Estimated by a model fitted to DFT

Calculations on H migration by the interstitial mechanism in SrTiO3 [I4/mcm] (tetragonal, charge -1) with ML-r2SCAN yield a migration enthalpy of 0.8 eV.